Machine-learning estimates, not calculations

Within ML-HSE06, C on In's site next to Ga on P's site in zinc-blende InP (F-43m) (remark: shallow levels aren't counted) is found to have a transition level above valence band (+1/0) of 0.65 eV.
As on O's site next to S on O's site in beta-Ga2O3 (C2/m) was studied in estimated HSE06 (remark: shallow levels aren't counted), where its transition level above valence band (+1/0) equals 2.79 eV.